Surrogate-model predictions

- HfO2 (Pca21), Lu on Hf's site next to W on Hf's site: ML-HSE binding energy of the complex (isolated defects minus complex) for neutral pair from neutral constituents 3.15 eV
- diamond cubic Si (Fd-3m), Au on Si's site next to Zn on Si's site: ML-HSE (remark: shallow levels aren't counted) (+/0) charge transition level above the VBM 0.14 eV
- 4H-SiC, nitrogen dopant on a silicon site complexed with a titanium dopant on a silicon site: ML-predicted HSE binding energy of the complex (isolated defects minus complex) for p-type limit, E_F = E_v 0.32 eV